Machine-learning estimates, not calculations

Formula & Functional & Remark & Work of separation [J m⁻²] \\
\hline
CuPd(110) on SiO2(101) (α-cristobalite structure) & estimated r2SCAN+rVV10 & this method failed a lab check: a work of adhesion's change between two substrates & 0.35 \\
Fm-3m VH2(111) on Fm-3m TiN(100) & estimated r2SCAN+rVV10 & - & 1.53 \\
P41212 Ti5Si4(001) on P63mc CdBr2(0001) [4H polytype] & estimated r2SCAN+rVV10 & this method failed a lab check: work of separation & 0.65 \\
cubic SrHg(111) covered by cubic DyH2(111) & estimated r2SCAN+rVV10 & - & 1.15 \\